{"compound": "silver(001) deposited on calcium zirconate (001)", "method": "ML-r2SCAN+rVV10 with HSE06 band edges", "electron barrier [eV]": 2.0}
{"compound": "La15ReO16Se4S8", "space_group": "Pmm2", "method": "ML-HSE06", "predicted band gap [eV]": 1.9}
{"compound": "NbPt gate on a-ZrO2, interfacial oxygen 4.5 nm⁻²", "method": "ML-r²SCAN", "remark": "a learned potential made the glass; this method failed a lab check", "effective work function [eV]": 4.3}
{"compound": "a-Fe–Hf–B (80 at.% Fe, 6 at.% Hf and 14 at.% B)", "method": "ML-r²SCAN", "remark": "a learned potential made the glass", "density [g/cm³]": 8.2}
{"compound": "AcInS3", "space_group": "Pnma, orthorhombic", "system": "absolute temperature 300 K", "method": "ML-r2SCAN+rVV10", "isotopically pure lattice thermal conductivity [W/(m K)]": 2.0}
{"compound": "two-layer Mg(OH)2 slab", "method": "ML-r2SCAN+rVV10", "remark": "this method failed a lab check", "work of separation [J/m²]": 0.55}
{"compound": "non-crystalline SiAlNaOx (Si:Al:Na = 58:32:10)", "method": "ML-r2SCAN+rVV10", "remark": "a learned potential made the glass", "density [g/cm³]": 2.4}
{"compound": "NaEuPS4", "space_group": "P21/m", "method": "ML-r²SCAN", "mean electron effective mass [electron masses]": 0.9}
{"compound": "Cu(001) on LiF(110) (rock salt structure)", "method": "ML-r2SCAN+rVV10 with HSE06 band edges", "electron barrier [eV]": 5.9}
{"compound": "Ta9GePd6", "space_group": "Cmcm, orthorhombic", "system": "interchange of one Pd atom and one Ta atom, charge: 0", "method": "ML-r²SCAN", "energy to exchange two nearby atoms [eV]": 0.7}
{"compound": "Hg2InRh3O8", "space_group": "C2/c", "method": "ML-r²SCAN", "hole mass [m_e]": 3}
{"compound": "C32H24Cl2In2N4O6", "space_group": "P-1, triclinic", "method": "ML-r2SCAN+rVV10", "hole mass [m_e]": 9}
{"compound": "amorphous Sm0.5P0.5O1.71N0.19 on GaN", "method": "ML-r2SCAN with hybrid band edges", "remark": "a learned potential made the glass; this method failed a lab check; 4f levels left out", "electron barrier [eV]": 3.2}
{"compound": "La3Au3Bi2Sb2", "space_group": "I213, cubic", "system": "temperature: 300", "method": "ML-r²SCAN", "mean lattice thermal conductivity with one isotope of each element at 300 K by the Boltzmann equation in r2SCAN [W/(m K)]": 1.3}
{"compound": "Cd13O10S3", "space_group": "R3", "system": "temperature: 300", "method": "ML-r2SCAN+rVV10", "mean lattice thermal conductivity with one isotope of each element at 300 K by the Boltzmann equation in r2SCAN [W/(m K)]": 2.4}
{"compound": "MgSe", "space_group": "Fm-3m, cubic", "system": "Na atom occupying a Mg lattice site, at the chemical potential limit most favorable to the defect", "method": "ML-r2SCAN+rVV10 with HSE06 band edges", "remark": "further charges may be stable", "formation energy with Fermi level in mid gap [eV]": -0.3}